ML estimates for known or invented materials (not calculations)

Crystal  Symmetry  Method  Bulk modulus B_0 [GPa]
hexagonal BaAl(BO3)F2  P-62c  ML-r²SCAN  80
CaZn2O2  Pnma  ML-r2SCAN+U  85